crystal  symmetry  case  functional  result
ScCoGe  P4/nmm  -  ML-r2SCAN meta-GGA  dip reflectance 42 %
Y2Fe17N2  C2/m  -  ML-r2SCAN meta-GGA  plasma frequency along the direction where it is lowest 2.1 eV
TiMnSn2As2P2O16  P2_1/m  at T = 300 K  ML-r2SCAN+U  lattice part of the thermal conductivity along c 3.1 W/m·K
LaY7Cu4SnGe7  I-4m2  -  ML-r2SCAN meta-GGA  net spin moment 0.00 μB/atom